ML-DFT (r2SCAN) gives K5AlW6O22 (space group P2) (temperature: 300) an average lattice thermal conductivity κ$_L$ at 300 K without isotope scattering (Boltzmann transport equation, r2SCAN) of 0.87 W/m·K.

ML-DFT (r2SCAN) gives PrNb3O9 (space group P21/c) (at 300 K) a lattice thermal conductivity κ$_l$ in the absence of isotopic disorder of 2.43 W/m·K.

ML-r²SCAN+rVV10 predicts that Ca$_8$SrBa$_3$P$_8$ (space group P-3m1, #164) has an average lattice thermal conductivity κ$_L$ at 300 K without isotope scattering (Boltzmann transport equation, r2SCAN) of 2.26 W/m·K.

ML-DFT (r2SCAN) gives Na$_3$SbO$_3$ (space group I-43m, #217) (T/K = 300) a lattice thermal conductivity κ$_l$ in the absence of isotopic disorder of 2.96 W/m·K.

ML-r²SCAN+U predicts that rutile-type vanadium(II) fluoride (T/K = 300) has a lattice thermal conductivity κ$_l$ in the absence of isotopic disorder of 17.1 W/m·K.

ML-DFT (r2SCAN) predicts that VTi$_2$Pb$_4$SbO$_{13}$ (space group P2$_1$, #4) (temperature: 300) has an average lattice thermal conductivity κ$_L$ at 300 K without isotope scattering (Boltzmann transport equation, r2SCAN) of 0.98 W/m·K.

ML-DFT (r2SCAN) gives HoNbO$_4$ (holmium niobate) (space group P2/c, #13) an average lattice thermal conductivity κ$_L$ at 300 K without isotope scattering (Boltzmann transport equation, r2SCAN) of 6.2 W/m·K.

ML-DFT (r2SCAN) predicts that PdLu$_3$La$_3$Li$_2$K$_2$O$_{13}$ (space group C2/m, #12) (temperature: 300) has an average lattice thermal conductivity κ$_L$ at 300 K without isotope scattering (Boltzmann transport equation, r2SCAN) of 2.80 W/m·K.

ML-r²SCAN+U+rVV10 gives PdTi5O12 (space group C2/m) (at 300 K) a lattice thermal conductivity κ$_l$ in the absence of isotopic disorder of 5.7 W/m·K.

ML-DFT (r2SCAN) gives TaInZn$_2$N$_4$ (space group Pmn2$_1$, #31) (T/K = 300) a lattice thermal conductivity κ$_l$ in the absence of isotopic disorder of 34 W/m·K.

ML-r²SCAN+U gives PuRb$_5$O$_6$ (space group C2/m, #12) (T/K = 300) a lattice thermal conductivity κ$_l$ in the absence of isotopic disorder of 1.22 W/m·K.

ML-DFT (r2SCAN) gives RuNbBaRbO$_6$ (space group P-3, #147) (T/K = 300) a lattice thermal conductivity κ$_l$ in the absence of isotopic disorder of 3.3 W/m·K.